Learned estimates of DFT results for materials that may not exist (not simulated directly).

non-crystalline Te15.7W11.2Bi3.3O69.8 by ML-r2SCAN+rVV10 (remark: a learned potential made the glass) → average distance between bonded atoms 1.99 Å
Ca2O8Pb3 [P6_3mc] by ML-r2SCAN → sub-bandgap reflectance 0.13